These calculated values have been blurred a little, so none is exact.

Note that the approximate HSE06 hybrid DFT binding energy Eb for neutral pair from neutral constituents (energy released on pairing) for the C–Zn complex (C_O–Zn_Al) in alpha-Al2O3 (R-3c) is about 2.46 eV.
For Cccm SrGa2Te4(010) on P63/mmc InGaO3(10-10), the valence band offset ΔEv (positive if lower in the substrate) expected from approximate r²SCAN+rVV10 with HSE06 band edges is 2.62 eV.
[approximate HSE06 hybrid DFT] The E(Si site, interior of Si) − E(main interface site) for substitutional Tl on Ge or Si sites at the Si0.75Ge0.25/Si(110) interface (incorporated dose: 1.19x10^14 at/cm2) (remark: the alloy is an ordered stand-in) is 0.11 eV.
For a system consisting of substitutional S on Ge or Si sites at the Si0.5Ge0.5/Ge(001) interface (incorporated dose: 0.78x10^14 at/cm2) (remark: the alloy is an ordered stand-in), the approximate r2SCAN meta-GGA energy of segregation to the interface from within Si0.5Ge0.5 is about 0.07 eV.
The value we adopt for the approximate HSE06 hybrid DFT metastable trap depth Ec − Et (+2/+1) of the Te–vacancy complex (Te_As–V_As) in zinc blende AlAs (F-43m) (remark: Te_As–v_As can rearrange into a lower defect) is about 1.12 eV.
[approximate r2SCAN meta-GGA] The energy at the top of the highest solute-atom jump for O migration by the vacancy mechanism in Ge (Fd-3m, diamond-cubic, on Ge's site, paired with a vacancy of Ge, charge 0) (remark: At the lowest form or the saddle a carrier is only weakly bound, and spreads over much of the supercell) is about 0.8 eV.
If you need the 3D migration barrier for Mg hopping between interstitial positions in bixbyite Sc2O3 (q = +2) (remark: 1 of the search's elastic bands or relaxations gave no result, which could hide a lower path), approximate r2SCAN meta-GGA gives about 1.76 eV.
With the approximate r2SCAN meta-GGA functional, the dopant energy difference (GaAs interior minus Ge interior) for O_i at the GaAs/Ge(110) heterointerface (incorporated dose: 1.46x10^14 at/cm2) works out to about 0.51 eV.
For Sn in a void of the film (site 1, with 1 Ti and 8 Si as neighbours) at a contact of amorphous Ti0.50Si0.50 on Si, sample 1, the ΔE_seg (bulk reference) expected from approximate r²SCAN (VASP, relaxed) is about -0.06 eV.
The approximate HSE06 + spin-orbit coupling prediction for the conduction band offset ΔEc (positive if lower in the first layer) of CdTe/HgMgTe (Hg content 62.5%), strained to CdTe (001) is -0.49 eV.
In this work, the minimum energy found with respect to the nearest pair for charge +1 and defect–defect distance 4.52 Å for the Ge–P complex (Ge_Si–P_Si) in Si-I at the approximate r2SCAN meta-GGA level is about 0.1 eV.
The metastable trap level Et − Ev (+1/0) obtained with approximate HSE06 hybrid DFT for Mg on Zr's site next to a vacancy of O in monoclinic ZrO2 (P21/c) is about 0.32 eV.
We report the approximate r2SCAN meta-GGA minimum segregation energy for a solid solution of calcium in tantalum at a temperature of 900 K as about -1.4 eV.
In the case of the N–vacancy complex (N_O–V_O) in ordered Hf0.5Zr0.5O2 (Pc, atomically ordered alloy) (remark: a level of N_O–v_O may be missing), the trap depth Ec − Et (+1/0) from approximate HSE06 hybrid DFT is 1.44 eV.
